Calculated results with some random noise added

[approximate HSE06] α-quartz SiO2, C_O-F_i complex (remark: C_O–F_i(+3) can rearrange into a lower defect; C_O–F_i(+3) may not be converged; C_O–F_i can rearrange into a lower defect; the host may rearrange around C_O–F_i(+3); F_i(+1) can rearrange into a lower defect; F_i can rearrange into a lower defect): binding energy (positive if they attract) (C_O(+2) + F_i(+1) → C_O–F_i(+3)) = 4.33 eV
[approximate HSE06] monoclinic HfO2 (P21/c), Ti_Hf substitution beside Si replacing a Hf atom (remark: Si_Hf–Ti_Hf(-4) may not be converged; some electrons of Si_Hf(-2) may be the host's own): energy released by the reaction Si_Hf(-2) + Ti_Hf(-2) → Si_Hf–Ti_Hf(-4) = 0.07 eV
[approximate HSE06] wurtzite GaN (P63mc), complex of S at a N site and a V_N vacancy: binding energy, neutral complex from neutral partners = 1.07 eV
[approximate HSE06] 4H-SiC, complex of B on the C site and substitutional Si on the C sublattice: charge-conserving binding energy for B_C(-1) + Si_C(0) → B_C–Si_C(-1) = 0.24 eV
[approximate HSE06] α-Al2O3, F_O substitution next to substitutional Ge on the Al sublattice: binding energy (positive if they attract) (F_O(+1) + Ge_Al(-1) → F_O–Ge_Al(0)) = 1.49 eV